Crystal  Symmetry  Theory  ħω_p [eV]
trigonal Al5Ga5Rh12W  P-31c, trigonal  ML-r2SCAN  3.0